These calculated values have been blurred a little, so none is exact.

At the approximate DFT (r2SCAN) level, the lowest total energy found for defects 4.83 Å apart minus that of the nearest pair in the -1 charge state for a F–C defect pair (F_O–C_O) in hafnium oxide (HfO2) (Pca21) is about 0.2 eV.
In the approximate DFT (r2SCAN) description of Ta on W's site next to a vacancy of S in 2H-WS2 (P63/mmc), the lowest total energy found for defects 5.06 Å apart minus that of the nearest pair in the -1 charge state is about -0.3 eV.
According to approximate DFT (r2SCAN), the lowest total energy found for defects 4.76 Å apart minus that of the nearest pair in the 0 charge state for Al on Sn's site next to Nb on Sn's site in rutile SnO2 (P42/mnm) equals 0.1 eV.
The short answer is that the approximate DFT (r2SCAN) lowest total energy found for defects 4.47 Å apart minus that of the nearest pair in the +2 charge state for a F–F defect pair (F_O–F_O) in IGZO (InGaZnO4) (P2/m, compositionally ordered alloy) is about 0.0 eV.
According to approximate DFT (r2SCAN), the lowest total energy found for defects 4.91 Å apart minus that of the nearest pair in the -2 charge state for Te on As's site next to a vacancy of In in CuAu-I ordered InGaAs2 (P-4m2, an ordered alloy) equals about 0.73 eV.
The approximate DFT (r2SCAN) number for the lowest total energy found for defects 4.5 Å apart minus that of the nearest pair in the -2 charge state of a Cd–Ca defect pair (Cd_Ga–Ca_Ga) in wurtzite gallium nitride (P63mc) is -0.27 eV.
The lowest total energy found for defects 5.08 Å apart minus that of the nearest pair in the 0 charge state obtained with approximate DFT (r2SCAN) for a Re–P defect pair (Re_Mo–P_S) in 2H-molybdenum disulfide is 0.43 eV.
The short answer is that the approximate DFT (r2SCAN) lowest total energy found for defects 4.8 Å apart minus that of the nearest pair in the 0 charge state for a Si–N defect pair (Si_Sc–N_O) in cubic scandium oxide (Ia-3) is 0.8 eV.
Result for a vacancy–Br defect pair (V_Cd–Br_Te) in zinc-blende cadmium telluride, approximate DFT (r2SCAN) level, lowest total energy found for defects 5.44 Å apart minus that of the nearest pair in the -1 charge state: 0.38 eV.
The approximate DFT (r2SCAN) result for the lowest total energy found for defects 4.6 Å apart minus that of the nearest pair in the -1 charge state of a C–B defect pair (C_Si–B_Ge) in zinc-blende Si0.5Ge0.5 (compositionally ordered alloy) (remark: B_Ge–C_Si(-1) can rearrange into a lower defect) is about -0.88 eV.
With approximate DFT (r2SCAN), the lowest total energy found for defects 4.91 Å apart minus that of the nearest pair in the +2 charge state for a Si–S defect pair (Si_In–S_As) in CuAu-I ordered In0.5Ga0.5As (compositionally ordered alloy) is about -0.5 eV.
Using approximate DFT (r2SCAN), we find that the lowest total energy found for defects 4.92 Å apart minus that of the nearest pair in the -2 charge state for an Y–N defect pair (Y_Hf–N_O) in m-hafnium oxide is about -0.2 eV.
The approximate DFT (r2SCAN) prediction for the lowest total energy found for defects 5.45 Å apart minus that of the nearest pair in the 0 charge state of a Sn–Sn defect pair (Sn_Si–Sn_Si) in diamond cubic silicon is -0.06 eV.
Turning to a titanium–oxygen divacancy (V_Ti–V_O) in anatase (titanium dioxide), the approximate DFT (r2SCAN) lowest total energy found for defects 4.27 Å apart minus that of the nearest pair in the -2 charge state amounts to 1.1 eV.
Evaluating the lowest total energy found for defects 3.64 Å apart minus that of the nearest pair in the 0 charge state for a Zr–C defect pair (Zr_Al–C_N) in wurtzite aluminum nitride with approximate DFT (r2SCAN) gives 0.37 eV.
The table lists the approximate DFT (r2SCAN) lowest total energy found for defects 4.43 Å apart minus that of the nearest pair in the -3 charge state for a Sc–C defect pair (Sc_Hf–C_O) in ordered Hf0.5Zr0.5O2 (Pc, compositionally ordered alloy) as about -0.49 eV.
The entry for a Zn–F defect pair (Zn_In–F_O) in bixbyite indium oxide (Ia-3) records the approximate DFT (r2SCAN) lowest total energy found for defects 4.3 Å apart minus that of the nearest pair in the 0 charge state as about 0.20 eV.
